Crystal  Space group  Functional  Remark  Result
C2/m TaSb2(001)/P-4m2 Si3Ge(110) [diamond structure (100)] stack  -  ML-r²SCAN+rVV10 with HSE06 band edges  this method failed a lab check  electron barrier 0.47 eV
β-Al1.25In0.25Ga0.5O3–β-Ga1.75Al0.25O3 heterointerface (substrate: β-Al0.75Ga1.25O3(−201))  -  an ML model of a dielectric-dependent hybrid+SOC  this method failed a lab check  hole barrier from the first layer into the second -0.04 eV
Tl2SnGeCl6  Cm  ML-r²SCAN+rVV10  -  predicted band gap 2.86 eV
Fe3GeSb3  P6_3mc  ML-r²SCAN+rVV10  without LO-TO splitting  top optical phonon 270 cm-1
Ta3Ru4Cu (100) surface  Im-3m  an ML model of the study of adsorption in HSE06 (starting from r²SCAN's structures)  -  adsorption energy of CO by HSE06 -2.38 eV
LaGa2N3  Cmc2_1  ML-r²SCAN+rVV10  -  mean lattice thermal conductivity with one isotope of each element at 300 K by the Boltzmann equation in r2SCAN 8.9 W/(m K)
GaAlF6  Fm-3m  ML-r2SCAN meta-GGA  -  shear modulus 73 GPa
ScGa(BO3)2  R-3  ML-r²SCAN+rVV10  -  shear modulus 101 GPa